Approximate values from a learned model for real and hypothetical materials (not calculations).

We ran ML-r²SCAN on the (001) Co1 Dy2 Ga4 surface (Immm) and found that its surface energy per unit area is 1.18 J m-2.